Surrogate-model predictions

Task: estimate the ML-estimated HSE06 hybrid DFT result for the complex formed by S replacing O and Al replacing In in bixbyite diindium trioxide (space group Ia-3, cubic).
Answer: E<sub>bind</sub> for neutral defects (energy cost of separating the pair) 0.32 eV

Q: What does ML-estimated HSE06 hybrid DFT give for the complex formed by the O vacancy and Sn replacing Al in alpha-aluminum(III) oxide?
A: The E<sub>bind</sub> for Sn<sub>Al</sub><sup>-</sup> + V<sub>O</sub><sup>-</sup> → (Sn<sub>Al</sub>–V<sub>O</sub>)<sup>2-</sup> (energy cost of separating the pair) is 2.45 eV.

Q: What does ML-predicted HSE06 hybrid DFT give for the complex formed by Zr replacing Ge and F replacing O in rutile germanium(IV) oxide?
A: The E<sub>bind</sub> for F<sub>O</sub><sup>+</sup> + Zr<sub>Ge</sub><sup>0</sup> → (F<sub>O</sub>–Zr<sub>Ge</sub>)<sup>+</sup> (energy cost of separating the pair) is 0.17 eV.

Task: estimate the surrogate HSE06 hybrid DFT result for Ge on Zr's site next to Zn on Zr's site in monoclinic ZrO2 (space group P21/c).
Answer: E<sub>bind</sub> for neutral defects (energy cost of separating the pair) 0.66 eV

Task: estimate the ML-estimated HSE06 hybrid DFT result for Cl on C's site next to F on C's site in 4H-SiC (space group P63mc).
Answer: E<sub>bind</sub> for neutral defects (energy cost of separating the pair) 1.91 eV

Task: estimate the surrogate HSE06 hybrid DFT result for the complex formed by La replacing Hf and Cu replacing Hf in monoclinic hafnium(IV) oxide.
Answer: E<sub>bind</sub> for Cu<sub>Hf</sub><sup>+</sup> + La<sub>Hf</sub><sup>0</sup> → (Cu<sub>Hf</sub>–La<sub>Hf</sub>)<sup>+</sup> (energy cost of separating the pair) 1.31 eV

Q: What does ML-estimated HSE06 hybrid DFT give for As on Ga's site next to N on O's site in beta-Ga2O3 (space group C2/m)?
A: The E<sub>bind</sub> for As<sub>Ga</sub><sup>0</sup> + N<sub>O</sub><sup>-</sup> → (As<sub>Ga</sub>–N<sub>O</sub>)<sup>-</sup> (energy cost of separating the pair) is 0.3 eV.

Task: estimate the surrogate HSE06 hybrid DFT result for the complex formed by the O interstitial and Be replacing B in h-boron nitride (space group P6<sub>3</sub>/mmc, hexagonal).
Answer: E<sub>bind</sub> for Be<sub>B</sub><sup>0</sup> + O<sub>i</sub><sup>0</sup> → (Be<sub>B</sub>–O<sub>i</sub>)<sup>0</sup> (energy cost of separating the pair) 1.85 eV

Task: estimate the estimated HSE06 hybrid DFT result for the complex formed by a native O interstitial and Na replacing La in hexagonal lanthanum sesquioxide (space group P-3m1, trigonal).
Answer: E<sub>bind</sub> for neutral defects (energy cost of separating the pair) 0.94 eV

Q: What does ML-predicted HSE06 hybrid DFT give for the complex formed by Zn replacing Ge and Lu replacing Si in zinc-blende Si<sub>0.5</sub>Ge<sub>0.5</sub> (ordered alloy structure)?
A: The E<sub>bind</sub> for neutral defects (energy cost of separating the pair) is 1.41 eV.

Task: estimate the surrogate HSE06 hybrid DFT result for Mg on Ga's site next to W on Ga's site in wurtzite GaN (space group P63mc).
Answer: E<sub>bind</sub> for Mg<sub>Ga</sub><sup>-</sup> + W<sub>Ga</sub><sup>+</sup> → (Mg<sub>Ga</sub>–W<sub>Ga</sub>)<sup>0</sup> (energy cost of separating the pair) 0.56 eV

Task: estimate the ML-predicted HSE06 hybrid DFT result for the complex formed by Li replacing Sn and Ba replacing Sn in rutile tin(IV) oxide.
Answer: E<sub>bind</sub> for Ba<sub>Sn</sub><sup>-</sup> + Li<sub>Sn</sub><sup>-</sup> → (Ba<sub>Sn</sub>–Li<sub>Sn</sub>)<sup>2-</sup> (energy cost of separating the pair) 1.87 eV